Machine-learning estimates, not calculations

| Formula | Method | Remark | Result |
|---|---|---|---|
| film of Ba2ZnN2(001) on lithium peroxide (10-12) | ML-r²SCAN+rVV10 | - | ideal work of separation (W_sep) 1.31 J m-2 |
| film of indium fluoride (01-12) on ScAl3N4(010) [wurtzite (11-20)] | ML-r²SCAN+rVV10 | - | ideal work of separation (W_sep) 2.56 J m-2 |
| film of calcium carbonate (21-34) on copper zinc germanium sulfide (110) | ML-r²SCAN+rVV10 | - | ideal work of separation (W_sep) 0.66 J m-2 |
| ruthenium(0001)/Ti-terminated Ti2AlN(0001) (211 MAX type) | ML-r²SCAN+rVV10 | this method has passed no lab check, and failed one on pairs that react | separation work 5.89 J m-2 |
| film of zirconium monosulfide (001) on palladium monogermanide (011) | ML-r²SCAN+rVV10 | - | ideal work of separation (W_sep) 0.91 J m-2 |
| film of PaAs(100) on titanium carbide (100) | ML-r²SCAN+rVV10 | - | ideal work of separation (W_sep) 1.66 J m-2 |
| film of Nb3Si2(100) on trigonal germanium dioxide (10-11) | ML-r²SCAN+rVV10 | this method failed a lab check: work of separation | ideal work of separation (W_sep) 2.88 J m-2 |
| film of lithium(100) on Sr3SiO(010) | ML-r²SCAN+rVV10 | this method failed a lab check: work of separation | ideal work of separation (W_sep) 1.01 J m-2 |
| film of tungsten diselenide (0001) on AgYTe2(100) | ML-r²SCAN+rVV10 | - | ideal work of separation (W_sep) 0.22 J m-2 |
| film of iridium monosilicide (101) on chromium aluminum carbide (0001) | ML-r²SCAN+rVV10 | - | ideal work of separation (W_sep) 4.76 J m-2 |
| Pm-3m PdCu3(100) on Cmcm LaRh(010) | ML-r²SCAN+rVV10 | - | ideal work of separation (W_sep) 2.47 J m-2 |
| film of PtSn(10-10) on β-MoTe2(001) | ML-r²SCAN+rVV10 | - | ideal work of separation (W_sep) 0.57 J m-2 |
| Fd-3m SrPd2(110) on Pm-3m SrTl(100) | ML-r²SCAN+rVV10 | - | ideal work of separation (W_sep) 2.26 J m-2 |
| Cmcm CaAg(010) on Immm Na2PtO2(010) | ML-r²SCAN+rVV10 | this method failed a lab check: work of separation | ideal work of separation (W_sep) 1.13 J m-2 |
| film of hafnium dodecaboride (111) on zinc metatitanate (0001) | ML-r²SCAN+rVV10 | this method failed a lab check: work of separation | ideal work of separation (W_sep) 1.41 J m-2 |
| film of titanium diboride (0001) on NdHg(111) | ML-r²SCAN+rVV10 | - | ideal work of separation (W_sep) 3.74 J m-2 |
| film of lithium iodide (100) on praseodymium oxybromide (001) | ML-r²SCAN+rVV10 | - | ideal work of separation (W_sep) 0.38 J m-2 |
| film of calcium titanate (100) on CaPtO3(110) | ML-r²SCAN+rVV10 | - | ideal work of separation (W_sep) 3.37 J m-2 |
| film of magnesium germanide (110) on calcium hydride chloride (001) | ML-r²SCAN+rVV10 | - | ideal work of separation (W_sep) 0.23 J m-2 |
| film of sodium tetrafluoroaluminate (010) on Na3OCl(110) | ML-r²SCAN+rVV10 | - | ideal work of separation (W_sep) 0.59 J m-2 |
| film of chrome carbide (001) on iridium triphosphide (100) | ML-r²SCAN+rVV10 | this method failed a lab check: work of separation | ideal work of separation (W_sep) 3.89 J m-2 |
| Cmcm TaB(111) on P63/mmc AgCoO2(0001) | ML-r²SCAN+rVV10 | this method failed a lab check: work of separation | ideal work of separation (W_sep) 2.56 J m-2 |
| film of iridium(100) on BaPdS2(110) | ML-r²SCAN+rVV10 | this method failed a lab check: work of separation | ideal work of separation (W_sep) 2.05 J m-2 |
| film of barium metasilicate (001) on copper antimony disulfide (001) | ML-r²SCAN+rVV10 | - | ideal work of separation (W_sep) 0.4 J m-2 |